Machine-learning estimates for possibly hypothetical materials.

We ran ML-DFT-r2SCAN on amorphous SiO2/HfO2 with an oxide layer of 75% La and 25% Rb (remark: a learned potential made the glass; this method failed a lab check; the HfO2 is largely crystalline) and found that its ΔVT is -1.02 V.